Compound  Symmetry  Method  ε″(633 nm)
Y5Al6  Immm  ML-r2SCAN  24